# Predictions of a model fitted to DFT for real and hypothetical materials (not first-principles results)

monoclinic Cu<sub>3</sub>Ag<sub>2</sub>Pd<sub>4</sub> (space group No. 12); ML-r²SCAN; ε<sub>2</sub>^inter(0.75 eV): 30.4
orthorhombic GaY<sub>3</sub>S<sub>2</sub> (space group No. 71); ML-r²SCAN; ε<sub>2</sub>^inter(0.75 eV): 24.1